SrB<sub>2</sub>O<sub>4</sub> [Pbcn]
functional: ML-PBE0
predicted VBM–CBM gap: 7.6 eV

Cu<sub>3</sub>AsSe<sub>4</sub> [Pmn2<sub>1</sub>], Cu vacancy (V<sub>Cu</sub>) diffusion, ion charge: 1, path: the easiest
functional: ML-r²SCAN on a learned potential's paths
migration barrier E<sub>m</sub>: 0.8 eV

1L PdS<sub>2</sub>/Sn(101) interface
functional: ML-r²SCAN+rVV10 with HSE06 band edges
remark: this method failed a lab check
Schottky barrier to the conduction band: 0.5 eV

Ac<sub>6</sub>WO<sub>12</sub> [R-3]
functional: ML-r²SCAN
high-frequency dielectric constant: 4.2

ordered Mg<sub>0.5</sub>Zn<sub>0.5</sub>Se [Pna2<sub>1</sub>]
functional: ML-r²SCAN+rVV10
remark: without LO-TO splitting
highest phonon wavenumber at q = 0 (without LO–TO splitting): 298 cm⁻¹

GaTi<sub>3</sub>N<sub>4</sub>(01-12) surface [P3m1]
functional: ML-RPBE
ΔE_OH* (RPBE): -1.0 eV

Mg<sub>2</sub>Ti<sub>3</sub>Al<sub>5</sub>Ag [P4/mmm]
functional: ML-r²SCAN
predicted VBM–CBM gap: 0.0 eV

As(0001) (R-3m) on top of HfS<sub>2</sub>(0001) (P-3m1)
functional: ML-r²SCAN+rVV10 with HSE06 band edges
remark: this method failed a lab check
Schottky barrier to the conduction band: 0.2 eV